Estimated by a model fitted to DFT

| formula | space group | case | theory | remark | result |
|---|---|---|---|---|---|
| bixbyite In2O3 | Ia-3 | Mo on the In site beside Be on the In site | ML-estimated HSE06 | - | binding energy (positive if they attract) (Fermi level at the conduction band's bottom) 0.75 eV |
| diamond cubic Si | Fd-3m | Pt at a site normally held by Si next to Au occupying one Si site | ML-estimated HSE06 | - | pair binding energy at total charge +1 1.4 eV |
| germanium | - | Ge vacancy beside Ta at a Ge site | ML-HSE06 | - | complex binding energy for total charge -2 1.7 eV |
| α-quartz SiO2 | - | interstitial copper paired with a copper atom at an interstitial site | ML-estimated HSE06 | - | neutral-state association energy 3.8 eV |
| CoSi2 | Fm-3m | Se on the Si site paired with a Si vacancy, fluorite-type | surrogate r2SCAN | - | migration barrier 2.18 eV |
| α-Al2O3 | - | Fe_Al-Ti_Al pair | surrogate HSE06 | - | binding energy of the pair in charge state +1 0.1 eV |
| rock-salt MgO | - | interstitial potassium next to a sodium atom at an interstitial site | ML-estimated HSE06 | - | binding energy (Fermi level at mid-gap) -0.32 eV |
| AlN (aluminum nitride) | - | complex formed by an oxygen-for-nitrogen substitution and the vanadium interstitial | ML-predicted DFT-HSE06 | shallow levels aren't counted | (3+/4+) transition level above the valence band 0.92 eV |
| zinc-blende SiC | - | Be_i defect next to substitutional P on the C site | surrogate HSE06 | shallow levels aren't counted | +3/+1 thermodynamic level (from VBM) 1.45 eV |
| zinc-blende ZnS | - | interstitial Si [+2] | estimated r2SCAN | - | energy barrier for diffusion (excluding formation) 0.91 eV |
| antiferrodistortive SrTiO3 | - | N_O-Zn_Sr complex | surrogate HSE06 | shallow levels aren't counted | +2/-1 charge-state transition energy above the VBM 1.73 eV |
| β-Si3N4 | - | aluminum at a silicon site next to an extra, interstitial oxygen atom | ML-predicted HSE06 | shallow levels aren't counted | transition level above valence band (-1/-3) 3.07 eV |
| rutile TiO2 | P42/mnm | Al-on-Ti substitution and the Li_Ti substitutional defect on neighbouring sites | surrogate HSE06 | - | binding energy, neutral complex from neutral partners 0.51 eV |
| quartz-type GeO2 | - | nearest-neighbor pair of a Zr_Ge substitution and B on the Ge site | ML-predicted HSE06 | shallow levels aren't counted | position of the +1/0 level above the VBM 0.79 eV |
| diamond | - | S_C-K_i complex | estimated HSE06 | - | binding energy with pair and constituents neutral 2.55 eV |
| o-HfO2 | Pca21 | V_Hf vacancy paired with a Mn_i interstitial | ML-estimated HSE06 | - | binding energy (positive if they attract) (between neutral defects) 8.34 eV |
| zinc-blende BAs | - | Sb_B substitutional defect directly beside a single K atom replacing B | estimated HSE06 | shallow levels aren't counted | +2/+1 transition level relative to the CBM (downward) 1.44 eV |
| cubic BN | - | Ag on B's site next to F on N's site | estimated HSE06 | - | fixed-charge binding energy for Ag_B(-2) + F_N(+2) → Ag_B–F_N(0) 4.81 eV |
| zinc-blende GaP | - | Se_P substitutional defect with an extra Mn atom between lattice sites as its nearest neighbour | estimated HSE06 | - | fixed-charge binding energy (q = +2) -0.34 eV |
| HfZrO4 | Pc | carbon on the oxygen site next to strontium substituting for hafnium, an ordered alloy | ML-predicted HSE06 | - | binding energy evaluated at the host's own trapped hole's level 0.53 eV |
| β-Ga2O3 | - | one Li atom in an interstitial position as a nearest neighbour of the H interstitial | ML-estimated HSE06 | - | binding energy (positive if they attract) (H_i(+1) + Li_i(+1) + 2 e⁻ → H_i–Li_i(0)) 0.03 eV |
| bulk 2H-WS2 | - | Sn_W-Zr_W complex | ML-predicted HSE06 | - | binding energy (positive if they attract) (Sn_W(-1) + Zr_W(-2) → Sn_W–Zr_W(-3)) -0.8 eV |
| ZrN | - | Ag_N-V_N pair, rock-salt | ML-predicted r2SCAN | - | migration barrier 4.29 eV |
| monoclinic ZrO2 | - | F on O's site next to interstitial Be | ML-HSE06 | - | complex binding energy, F_O(+1) + Be_i(+2) → F_O–Be_i(+3) -0.36 eV |